Estimated by a model fitted to DFT

Al2O3 in R-3c, Fe migration by the vacancy mechanism, corundum, on Al's site, paired with a vacancy of Al, charge -1 by ML-estimated r2SCAN => rate-limiting migration barrier 2.82 eV
Sc2O3 in Ia-3, vacancy-mediated carbon diffusion, bixbyite, on O's site, paired with a vacancy of O, charge -2 by surrogate r2SCAN => migration energy 2.91 eV
CdTe in F-43m, vacancy-assisted Si on Cd sites (with V_Cd) in the 0 charge state, zinc-blende by estimated HSE06 => activation energy for migration 1.98 eV
LiTaO3, H interstitial carrying total charge -1, rhombohedral by ML-estimated r2SCAN => migration barrier 0.74 eV
MoS2 in P63/mmc, interstitial O diffusion, bulk 2H, charge -2 by surrogate r2SCAN => activation energy for migration 1.54 eV
In2O3 in Ia-3, migration of interstitial niobium, bixbyite, charge +2 by ML-r2SCAN => migration enthalpy 1.69 eV
monoclinic ZrO2, +3 state of Co(i) by ML-r2SCAN => kinetic barrier to long-range diffusion 3.44 eV
GeO2 in P42/mnm, In hopping via vacancies, rutile, on Ge's site, paired with a vacancy of Ge, charge -5 by ML-estimated r2SCAN => hopping barrier for long-range diffusion 2.51 eV
ZnTe, C(i) [-2], zinc-blende by ML-predicted HSE06 => long-range migration barrier 0.98 eV
TiO2 in I41/amd, Au(i) with charge -1, anatase by ML-estimated r2SCAN => rate-limiting migration barrier 1.05 eV
rutile SnO2, Ta interstitial in charge state +2 by ML-estimated r2SCAN => migration barrier 1.46 eV
4H-SiC, La on the C site paired with a C vacancy [-2] by ML-r2SCAN => migration barrier 4.51 eV